Calculated results with some random noise added

Q: What does approximate HSE06 give for N in place of one C atom paired with a Si_C substitution in diamond (C)?
A: The stabilization energy of the pair in N_C(0) + Si_C(0) → N_C–Si_C(0) is 1.32 eV.

Task: estimate the approximate HSE06 result for the Ca_Hf-Nb_Hf pair in monoclinic HfO2 in P21/c.
Answer: association energy for Ca_Hf(-2) + Nb_Hf(+1) → Ca_Hf–Nb_Hf(-1) 0.27 eV

Q: What does approximate HSE06 give for the F_i defect paired with Sn at a site normally held by Ga at nearest-neighbour distance in crystalline InGaZnO4, with Ga and Zn ordered in rows (remark: F_i can rearrange into a lower defect)?
A: The charge-neutral pair binding energy is 3.27 eV.

Q: What does approximate HSE06 give for the nearest-neighbour configuration of the Al monovacancy and the O vacancy in α-Al2O3 (remark: v_Al–v_O(+3) can rearrange into a lower defect; the host may rearrange around v_Al–v_O(+3); the host may rearrange around v_Al(+1); v_Al can rearrange into a lower defect)?
A: The binding energy for v_Al(+1) + v_O(+2) → v_Al–v_O(+3) is 1.71 eV.

Q: What does approximate HSE06 give for the Ga_Cd-In_Cd complex in zinc-blende CdTe?
A: The binding energy (attraction positive) for Ga_Cd(+1) + In_Cd(+1) → Ga_Cd–In_Cd(+2) is -0.02 eV.

Q: What does approximate HSE06 give for a defect pair of a S substitutional on C and a vanadium substitutional on Si in 4H-SiC?
A: The pairing energy for S_C•• + vanadium_Si′ -> (S_C-vanadium_Si)• (> 0 is attractive) is 1.95 eV.

Q: What does approximate HSE06 give for Ga on the As site paired with a Si_As substitution in zinc-blende GaAs?
A: The neutral-state association energy is 0.67 eV.

Q: What does approximate HSE06 give for substitutional F on the O sublattice paired with Li replacing a Zn atom in wurtzite ZnO (remark: Li_Zn probably holds its hole too weakly here)?
A: The stabilization energy of the pair in F_O(+1) + Li_Zn(-1) → F_O–Li_Zn(0) is 1.22 eV.

Task: estimate the approximate HSE06 result for a nearest-neighbor pair of substitutional N on the O sublattice and a Ca atom occupying an Y site in C-type Y2O3.
Answer: binding energy, neutral complex from neutral partners 1.33 eV

Task: estimate the approximate HSE06 result for B at a Si site next to Sn replacing a Si atom in α-quartz SiO2 in P3221 (remark: the host may rearrange around B_Si–Sn_Si(-3); B_Si–Sn_Si(-3) may not be converged).
Answer: binding energy (attraction positive) for B_Si(-1) + Sn_Si(-1) + e⁻ → B_Si–Sn_Si(-3) 0.05 eV

Task: estimate the approximate HSE06 result for Si at an interstitial site paired with the Ga_Si substitutional defect at nearest-neighbour distance in diamond cubic Si in Fd-3m (remark: Ga_Si–Si_i(+1) has rearranged away from the named sites).
Answer: binding energy when E_F lies at mid-gap 1.92 eV

Q: What does approximate HSE06 give for the 1NN complex of the V_Ge defect with Al on the Ge sublattice in α-Ge (remark: Al_Ge–v_Ge(-2) may not be converged)?
A: The binding energy (positive if they attract) (between neutral defects) is 0.79 eV.